At the ML-r2SCAN+rVV10 level, (B2O3)0.481(Al2O3)0.406(SiO2)0.113 glass (remark: a learned potential made the glass) shows a density (d) of 2.40 g cm⁻³. At the ML-r2SCAN+rVV10 level, amorphous Si69Hf13Mo10Ti8 oxide (remark: a learned potential made the glass) shows a density (d) of 3.35 g cm⁻³. At the ML-r2SCAN+rVV10 level, Hf0.54Zr0.24La0.22O0.93N0.64 glass (remark: a learned potential made the glass) shows a density (d) of 7.94 g cm⁻³. According to ML-r2SCAN+rVV10, (SiO2)0.788(P2O5)0.133(Al2O3)0.079 glass (remark: a learned potential made the glass) has a density (d) of 2.29 g cm⁻³. At the ML-r2SCAN+rVV10 level, (La2O3)0.227(TiO2)0.442(HfO2)0.331 glass (remark: a learned potential made the glass) shows a density (d) of 6.33 g cm⁻³. At the ML-r2SCAN+rVV10 level, (Ta2O5)0.575(SiO2)0.315(SrO)0.11 glass (remark: a learned potential made the glass) shows a density (d) of 6.36 g cm⁻³. At the ML-r2SCAN+rVV10 level, amorphous Co59Si41 oxide (remark: a learned potential made the glass) shows a density (d) of 3.69 g cm⁻³. According to ML-r2SCAN+rVV10, amorphous Ti40Si31Ru29 oxide (remark: a learned potential made the glass) has a density (d) of 3.79 g cm⁻³. At the ML-r2SCAN+rVV10 level, amorphous Sn47In19Zn18Si16 oxide (remark: a learned potential made the glass) shows a density (d) of 5.85 g cm⁻³. According to ML-r2SCAN+rVV10, In10Si59Sb31 glass (at.%) (remark: a learned potential made the glass) has a density (d) of 4.60 g cm⁻³. At the ML-r2SCAN meta-GGA level, amorphous Mo45Ni44W11 (remark: a learned potential made the glass) shows a density (d) of 11.04 g cm⁻³. At the ML-r2SCAN+rVV10 level, (Al2O3)0.286(K2O)0.218(B2O3)0.176(SiO2)0.319 glass (remark: a learned potential made the glass) shows a density (d) of 2.25 g cm⁻³. According to ML-r2SCAN+rVV10, amorphous Al37Hf33Co30 oxide (remark: a learned potential made the glass) has a density (d) of 6.44 g cm⁻³. At the ML-r2SCAN meta-GGA level, Co83Y13P4 glass (at.%) (remark: a learned potential made the glass) shows a density (d) of 7.71 g cm⁻³. At the ML-r2SCAN+rVV10 level, glassy 57.9HfO2-25.8La2O3-16.4TiO2 (mol%) (remark: a learned potential made the glass) shows a density (d) of 7.36 g cm⁻³. At the ML-r2SCAN+rVV10 level, amorphous Al54La22Y14Hf10 oxynitride with 8% N (remark: a learned potential made the glass) shows a density (d) of 5.01 g cm⁻³. At the ML-r2SCAN+rVV10 level, Ge52Te10Se38 glass (at.%) (remark: a learned potential made the glass) shows a density (d) of 4.97 g cm⁻³. According to ML-r2SCAN meta-GGA, Zr83Zn17 glass (at.%) (remark: a learned potential made the glass) has a density (d) of 6.64 g cm⁻³. At the ML-r2SCAN+rVV10 level, amorphous Zr75Mg25 oxide (remark: a learned potential made the glass) shows a density (d) of 5.06 g cm⁻³. At the ML-r2SCAN+rVV10 level, amorphous Si51Te49 (remark: a learned potential made the glass) shows a density (d) of 4.04 g cm⁻³. At the ML-r2SCAN+rVV10 level, Si0.68Zr0.32O1.43N0.38 glass (remark: a learned potential made the glass) shows a density (d) of 3.42 g cm⁻³. At the ML-r2SCAN+rVV10 level, In6Ge37Te17Se40 glass (at.%) (remark: a learned potential made the glass) shows a density (d) of 4.98 g cm⁻³. According to ML-r2SCAN+rVV10, (SiO2)0.81(ZrO2)0.14(ZnO)0.05 glass (remark: a learned potential made the glass) has a density (d) of 2.67 g cm⁻³. According to ML-r2SCAN+rVV10, amorphous Ba8Ge5Se64S23 (remark: a learned potential made the glass) has a density (d) of 3.98 g cm⁻³.